Surrogate-model predictions

| crystal | space group | case | functional | remark | result |
|---|---|---|---|---|---|
| rock-salt MgO | - | interstitial carbon beside hafnium on the magnesium site | surrogate HSE06 | shallow levels aren't counted | +3/+2 thermodynamic level (from VBM) 2.09 eV |
| monoclinic ZrO2 | - | nearest-neighbour configuration of Zn substituting for Zr and Si occupying one Zr site | ML-predicted HSE06 | - | binding energy (attraction positive) for Si_Zr(-1) + Zn_Zr(-2) → Si_Zr–Zn_Zr(-3) 0.28 eV |
| cubic BN | - | Cl on N's site next to Si on B's site | ML-HSE06 | - | binding energy for E_F pinned at the conduction band's bottom 1.99 eV |
| bixbyite Sc2O3 | - | Cl substituting O and migrating via a O vacancy, q = +3 | ML-estimated r2SCAN | - | migration energy 1.64 eV |
| cuprite Cu2O | - | one Sn atom in place of a host Cu atom adjacent to N at a site normally held by O | surrogate HSE06 | - | neutral complex dissociation energy 2 eV |
| wurtzite AlN | - | Li on the Al site paired with Mn in place of one Al atom | surrogate HSE06 | shallow levels aren't counted | transition level below conduction band (+2/+1) 5.45 eV |
| polar orthorhombic HfO2 | - | As_O-P_Hf complex | ML-predicted HSE06 | - | energy released by the reaction As_O(+5) + P_Hf(+1) → As_O–P_Hf(+6) 1.34 eV |
| GaN | - | +1 state of Ag interstitial, wurtzite | ML-estimated HSE06 | - | hopping barrier for long-range diffusion 0.81 eV |
| HfZrO4 | Pc | empty Hf lattice site as a nearest neighbour of the V_Hf defect, an ordered alloy | estimated HSE06 | shallow levels aren't counted | ε(-6/-8) above the valence band maximum 2.57 eV |
| 3C-GaP | - | complex of I on the P site and substitutional Zn on the Ga sublattice | surrogate HSE06 | - | binding energy of the pair in charge state +1 1.03 eV |
| α-CaF2 | - | Cu on Ca's site next to Ta on Ca's site | estimated HSE06 | - | fixed-charge binding energy (q = -1) 0.75 eV |
| rhombohedral LaAlO3 | R-3c | B on La's site next to Si on La's site | ML-estimated HSE06 | shallow levels aren't counted | +2/+1 thermodynamic level below the CBM 4.83 eV |